Estimates from a network trained on simulations.

Ta₂Ni contact to Si (110) by ML-r2SCAN with HSE06 band edges (remark: this method failed a lab check) => Φ_Bn 0.49 eV
TaMoN contact to 4H-SiC (0001̄) by ML-r2SCAN with HSE06 band edges (remark: this method failed a lab check) => Φ_Bn 1.27 eV
Yb₃Ge₅ contact to diamond (110) by ML-r2SCAN with HSE06 band edges (remark: this method failed a lab check) => Φ_Bn 4.15 eV
Ta₂Co contact to Si (110) by ML-r2SCAN with HSE06 band edges (remark: this method failed a lab check) => Φ_Bn 0.50 eV